Calculated results with some random noise added

diamond cubic Si [Fd-3m], interstitial C / approximate HSE06 / 0/-1 ionization level above the VBM 1.4 eV
monoclinic HfO2, nearest-neighbor pair of a F_i interstitial and Ba at a Hf site / approximate HSE06 (remark: Ba_Hf–F_i can rearrange into a lower defect) / transition level above valence band (0/-1) 0.99 eV
zinc-blende GaAs, arsenic substituting for gallium paired with a Cu_Ga substitution / approximate HSE06 / transition level above valence band (+1/0) 0.7 eV
cubic BAs [F-43m], C on As's site next to a vacancy of As / approximate HSE06 (remark: C_As–v_As(-1) can rearrange into a lower defect; C_As–v_As(-2) can rearrange into a lower defect; at or just beyond a band edge in HSE06) / -1/-2 charge-state transition energy above the VBM 1.68 eV
wurtzite GaN, Fe_Ga-Be_i pair / approximate HSE06 / transition level for +1/0 relative to the VBM 3.13 eV
3C-SiC [F-43m], H_i-H_i pair / approximate HSE06 / (+2/0) level measured from the valence band maximum 0.98 eV
wurtzite ZnO [P63mc], N on the O site next to a H atom at an interstitial site / approximate HSE06 (remark: N_O–H_i(+4) may not be converged) / (+4/+1) level measured from the valence band maximum 0 eV
cubic Sc2O3 [Ia-3], nearest-neighbor pair of Zr on the Sc site and Mg replacing a Sc atom / approximate HSE06 / thermodynamic charge transition level (0/-2) from the valence band 5.36 eV
HfZrO4 [Pc], first-neighbour pair formed by N at a site normally held by O and W on the Hf sublattice, an ordered alloy / approximate HSE06 (remark: a level of N_O–W_Hf may be missing) / -1/-3 charge-state transition energy above the VBM 4.71 eV
CuAu-I ordered InGaAs2 [P-4m2], single Ga vacancy directly beside substitutional Be on the Ga site, an ordered alloy / approximate HSE06 (remark: Be_Ga–v_Ga(0) can rearrange into a lower defect; the host may rearrange around Be_Ga–v_Ga(0); Be_Ga–v_Ga(-1) can rearrange into a lower defect; Be_Ga–v_Ga can rearrange into a lower defect) / transition level above valence band (0/-1) 0.44 eV
monoclinic Ga2O3, Be_Ga-F_O pair / approximate HSE06 / transition level above valence band (+1/0) 0.37 eV
wurtzite AlN [P63mc], Ca on Al's site next to Y on Al's site / approximate HSE06 / +1/0 thermodynamic level (from VBM) 0.72 eV
zinc-blende ZnSe [F-43m], nitrogen in place of one selenium atom beside lithium on the zinc site / approximate HSE06 (remark: the host may rearrange around Li_Zn–N_Se(+1)) / +1/-1 ionization level above the VBM 0.05 eV
2H-MoS2 [P63/mmc], Se_S-V_Mo pair / approximate HSE06 (remark: Se_S–v_Mo(-3) may not be converged) / transition level above valence band (-2/-3) 1.74 eV
C [Fd-3m], As_C substitutional defect as a nearest neighbour of substitutional As on the C site / approximate HSE06 (remark: As_C–As_C(0) has rearranged away from the named sites; the host may rearrange around As_C–As_C(0); As_C–As_C(0) may not be converged; As_C–As_C(-1) has rearranged away from the named sites; the host may rearrange around As_C–As_C(-1); As_C–As_C(-1) may not be converged) / transition level above valence band (0/-1) 4.51 eV
bixbyite Y2O3, 1NN complex of a single F atom replacing O with a vacancy left by a missing O atom / approximate HSE06 / E(+1/0) − E_VBM 5.21 eV
rutile GeO2 [P42/mnm], Al on Ge's site next to Al on Ge's site / approximate HSE06 / ε(-1/-2) − E_V 0.69 eV
cubic In2O3, N substituting for O directly beside Hf at a site normally held by In / approximate HSE06 / thermodynamic +2/+1 level above the valence band 1.29 eV